These notes report only estimates from a machine-learned model of what the named methods would give, not calculations or measurements. Some random noise has been added.

For a vacancy whose nearest neighbours include one N and three Mg in germanium (remark: all defects neutral), the total cluster binding energy at the estimated HSE06 level of theory is 3.5 eV.
For a system consisting of Ge (Fd-3m) containing interstitial Nb attached to the vacancy-centred Be2V cluster, the estimated HSE06 incremental binding energy (separate cluster and interstitial minus the combined complex, all neutral) is about 2.8 eV.
We consider Ge (Fd-3m) containing an interstitial Ta atom attached to a vacancy with three Ga on neighbouring lattice sites, for which the estimated HSE06 sequential binding energy (energy with which the preformed neutral cluster holds one further neutral interstitial) is 2.9 eV.
We report the estimated HSE06 association energy (energy released on pairing, with all species neutral) for the nearest-neighbour pair of a single Hf atom replacing Si and the vanadium-on-Si substitution in SiGe as about 0.4 eV.
Next is a complex of one vacancy and three Te on adjoining lattice sites in Si after capturing the Zr_i defect (remark: all defects neutral), where estimated HSE06 puts the stepwise interstitial binding energy at about 1.51 eV.
As for a single Cu atom replacing Ge immediately neighbouring a substitutional W atom in Ge (Fd-3m), the pair dissociation energy (energy needed to split the neutral pair into isolated neutral defects) with estimated HSE06 comes out at 0.59 eV.
Estimated pair binding energy for substitutional Cl adjacent to the Fe interstitial in silicon (remark: all defects neutral) (estimated HSE06): 1.93 eV.
Next is one Br atom in place of a host Ge atom in the first coordination shell of substitutional Bi in Ge, where estimated HSE06 puts the defect binding energy (pair and separate parts all uncharged, positive means bound) at 1.58 eV.
At the estimated HSE06 level, the capture energy (drop in energy on adding one neutral interstitial to the neutral cluster) for an extra Ta atom between lattice sites bound to a monovacancy with four Sb substituted in its first shell in germanium is 1.4 eV.
[estimated HSE06] The overall cluster binding energy (all species neutral, positive when more stable than the fully separated parts) for the vacancy-centred Se2Al2V cluster in silicon is 7.4 eV.
The entry for Na occupying one Si site and one Cr atom in an interstitial position in adjacent positions in the SiGe (F-43m) lattice records the estimated HSE06 neutral complex binding energy as 2.6 eV.
With exchange and correlation described by estimated HSE06, the defect-pair binding energy (all species neutral, positive for attraction) for the H_Ge substitutional defect and Mg occupying one Ge site side by side in SiGe (F-43m) is 1.6 eV.
Going by estimated HSE06, the binding energy (separated minus paired, all defects neutral) for the Sc-on-Si substitution immediately neighbouring H occupying one Si site in Si should be 2.8 eV.
Estimated HSE06 defect binding energy (pair and separate parts all uncharged, positive means bound) for a complex of the F interstitial and a substitutional Cd atom at nearest-neighbour separation in germanium: 0.86 eV.
In this work, the neutral-interstitial binding energy for one Cr atom in an interstitial position attached to the BV cluster in Ge at the estimated HSE06 level is about 4.2 eV.
For a defect pair in Ge (Fd-3m) with Y at a site normally held by Ge next to substitutional Sn (remark: all defects neutral), the defect-defect binding energy expected from estimated HSE06 is about 0.77 eV.
Within estimated HSE06, the defect-pair binding energy for Mo substituting for Ge paired with the W interstitial at nearest-neighbour distance in germanium (remark: all defects neutral) comes to 2.57 eV.
